compound; symmetry; system; functional; remark; result
VNbTc (011); Cmcm; -; ML-r2SCAN+rVV10; -; WF 3.95 eV
a-In21Ge22Sb29S28 (at.%); -; -; ML-r2SCAN+rVV10; a learned potential made the glass; E-modulus 41.5 GPa
Ta16CuGe4Bi8Se8; P63/mmc; (0001) surface; an ML model of the study of adsorption in HSE06+D4 (starting from r2SCAN's structures); -; HSE06-D4 E_ad of O -0.07 eV
Ag on GaN(10-10); -; -; ML-r2SCAN with HSE06 band edges; this method failed a lab check; Φ_Bn 1.36 eV
MnTiC2 (001); P4/mmm; -; ML-RPBE; -; E_ads of OH (RPBE) 0.29 eV
β-beryllia; -; interstitial Cl atom, in the growth environment that most promotes this defect; ML-r2SCAN with HSE06 band edges; further charges may be stable; defect formation enthalpy with the Fermi energy at midgap 7.63 eV
RbYC8O8; P63mc; -; ML-r²SCAN; -; formation energy from the elements -1.29 eV/atom
AlRh4Zn2In; P4/mmm; -; ML-r²SCAN; -; G-modulus 91 GPa
olivine-type Mg2GeS4; -; S-on-Ge antisite defect; ML-r2SCAN with HSE06 band edges; further charges may be stable; charge-state transition level (0/−) referenced to the VBM 2.24 eV
Sr3Mn2Ge4O14; C2; -; ML-r2SCAN+U; -; G-modulus 41.4 GPa
bismuth platinate (Bi2Pt2O7); Fd-3m; Bi/Pt site exchange, charge: 0; ML-r²SCAN; -; total energy change on exchanging the positions of two nearby atoms 2.57 eV
rhombohedral AlF3(10-14) on top of rhombohedral Al2O3(01-12), coincidence cell 2; -; -; ML-r2SCAN+rVV10 with HSE06 band edges; -; E_v(AlF3) - E_v(Al2O3) -2.74 eV
Pb(111) on YF3(111) (β-YF3 structure); -; -; ML-r2SCAN+rVV10 with HSE06 band edges; -; Φ_Bn 4.00 eV
Mg2BC2; I4/mmm; (103) surface; ML-GGA-PBEsol; -; WF 3.99 eV
Cs2Pd3GeSe6; R-3m; -; ML-r2SCAN+rVV10; -; formation energy from the elements -0.72 eV/atom
Si–Si0.5Ge0.4375Sn0.0625 heterointerface on a (110) Ge substrate; -; -; ML-HSE06 + SOC; this method failed a lab check; E_v(Si) - E_v(Si0.5Ge0.4375Sn0.0625) -0.29 eV